ML-r²SCAN+U predicts that a neutral Ru vacancy in BiRu2O5 (P-1) (Ru-rich) has a defect formation enthalpy ΔHf of 1.6 eV. ML-r²SCAN+rVV10 predicts that a neutral As vacancy in LiHgAs₃S₆ (C2) (As-rich) has a defect formation enthalpy ΔHf of 1.6 eV. ML-DFT (r2SCAN) gives a neutral Er vacancy in Er₆Mg₈Ga₁₆Pd₄Ru₃ (I-4m2) (Er-rich) a defect formation enthalpy ΔHf of 3.3 eV. ML-DFT (r2SCAN) gives a neutral Rb vacancy in RbGdMgTe₃ (Cmcm) (Rb-rich) a defect formation enthalpy ΔHf of 3.6 eV.